Surrogate-model predictions

bixbyite In₂O₃, boron-fluorine pair (B_In–Fᵢ) | ML-DFT-HSE06 | E_b (positive if bound) for B_In (q = 0) + Fᵢ (q = 0) -> (B_In–Fᵢ) (q = 0): 0.83 eV
A-type La₂O₃, hafnium-sodium pair (Hf_La–Naᵢ) | ML-DFT-HSE06 (remark: shallow levels aren't counted) | transition level ε(−1/−2) measured from the VBM: 5.28 eV